# Predictions of a model fitted to DFT for known or invented materials (not calculations)

Compound	Space group	Method	Estimated bandgap [eV]
Ba₆Cu₃Sn₃SbSe₁₆	R3c	ML-HSE06	1.6
Bi3ScO6	Pc	ML-GW (G0W0@r2SCAN)	3.5
Cu3Se2	P-421m	ML-HSE06	0.0
LiCuBeSiS4	I-4	ML-HSE06	3.5
Zr6SiSb2	P-6	ML-HSE06	0.0
Rb2PaUSe6	Fm-3m	ML-HSE06 with spin-orbit coupling	0.9
RbSr₇Ti₆Ir₂O₂₄	P1	ML-HSE06	0.8
LaBi₃₁O₁₆Se₃₂	P4mm	ML-HSE06	1.0
CuMn₄AlSe₈	F-43m	ML-HSE06	0.0
NaLa(SO4)2	P-1	ML-HSE06	7.4
Ra3Ta4O13	C2/c	ML-HSE06	5.5
CaC₂S₂O₆F₆ (calcium triflate)	R-3	ML-HSE06+D3	8.8